Formula; Symmetry; Case; Theory; Remark; Result
Mg2GeS4; Imma; (101) surface; ML-DFT-r2SCAN; -; ionization potential (IP) 5.50 eV
Pb(001) on Li3PO4(110) (lithiophosphate structure); -; -; ML-r²SCAN+rVV10; this method failed a lab check; work of separation 0.25 J/m^2